Surrogate-model predictions

Q: What does surrogate r2SCAN+rVV10 give for an Ir$_3$Ge$_7$(100)/ZrW$_2$(100) stack?
A: The work of separation is 4.14 J/m².

Task: estimate the surrogate r2SCAN+rVV10 result for Amm2 BaTiO3(100) on I4/mmm Ba2ZnN2(001).
Answer: work of separation 3.14 J/m²

Q: What does surrogate r2SCAN+rVV10 give for a TiGe$_2$(111)/Ti$_3$O(10-10) stack?
A: The work of separation is 3.25 J/m².

Task: estimate the surrogate r2SCAN+rVV10 result for P-6m2 NbN(10-10) on Fddd TiSi2(010).
Answer: work of separation 2.28 J/m²

Task: estimate the surrogate r2SCAN+rVV10 result for a Mo$_3$Ga(110)/Re(10-10) stack.
Answer: work of separation 5.19 J/m²

Q: What does surrogate r2SCAN+rVV10 give for P6/mmm TiB2(10-11) on I41/amd Sn(110)?
A: The work of separation is 1.99 J/m².

Q: What does surrogate r2SCAN+rVV10 give for a Ru$_7$B$_3$(0001)/HfGe$_2$(010) stack?
A: The work of separation is 4.32 J/m².

Q: What does surrogate r2SCAN+rVV10 give for Pm-3m ThRh3(100) on I4/m Ti4O5(001)?
A: The work of separation is 3.78 J/m².

Task: estimate the surrogate r2SCAN+rVV10 result for Pmmn Cu3Ge(001) on Fd-3m LaNi2(100).
Answer: work of separation 2.71 J/m²

Q: What does surrogate r2SCAN+rVV10 give for a TaN(10-11) [P-62m]/K(100) stack?
A: The work of separation is 0.92 J/m².

Task: estimate the surrogate r2SCAN+rVV10 result for a CoGa$_3$(111)/GeSb$_2$Te$_4$(0001) stack (remark: this method failed a lab check: work of separation).
Answer: work of separation 0.74 J/m²

Q: What does surrogate r2SCAN+rVV10 give for a NbGa$_3$(112)/MgPd(110) stack?
A: The work of separation is 2.59 J/m².

Task: estimate the surrogate r2SCAN+rVV10 result for a Ru$_4$Si$_3$(001)/Au(100) stack.
Answer: work of separation 2.8 J/m²

Q: What does surrogate r2SCAN+rVV10 give for a MgAg(110)/InGaO$_3$(10-12) stack (remark: this method failed a lab check: work of separation)?
A: The work of separation is 2.21 J/m².

Task: estimate the surrogate r2SCAN+rVV10 result for P4132 Mo3Al2C(100) on I41/amd MoB(001).
Answer: work of separation 4.29 J/m²

Task: estimate the surrogate r2SCAN+rVV10 result for a SiC$_2$N$_4$(110)/TlInS$_2$(0001) stack.
Answer: work of separation 0.17 J/m²

Q: What does surrogate r2SCAN+rVV10 give for F-43m ZnTe(110) on F-43m ZrCoBi(110)?
A: The work of separation is 1.73 J/m².

Q: What does surrogate r2SCAN+rVV10 give for a RuIn$_3$(001)/YN(100) stack?
A: The work of separation is 1.1 J/m².

Task: estimate the surrogate r2SCAN+rVV10 result for P6/mmm TaB2(10-11) on Pnma YF3(010) (remark: this method failed a lab check: work of separation).
Answer: work of separation 0.61 J/m²

Q: What does surrogate r2SCAN+rVV10 give for a BaPd(010)/K$_2$PtS$_2$(001) stack (remark: this method failed a lab check: work of separation)?
A: The work of separation is 0.4 J/m².

Task: estimate the surrogate r2SCAN+rVV10 result for a Lu$_2$Ti$_2$O$_7$(110)/PbS(110) stack.
Answer: work of separation 0.57 J/m²

Q: What does surrogate r2SCAN+rVV10 give for a LaZn(110)/GaS(0001) stack (remark: this method failed a lab check: work of separation)?
A: The work of separation is 0.8 J/m².

Q: What does surrogate r2SCAN+rVV10 give for Na(110) in contact with SiC(10−10) (4H type) (remark: this method failed its lab check)?
A: The work of separation is 1.62 J/m².

Q: What does surrogate r2SCAN+rVV10 give for a LaPb$_3$(100)/BaNb$_7$O$_9$(001) stack?
A: The work of separation is 1.17 J/m².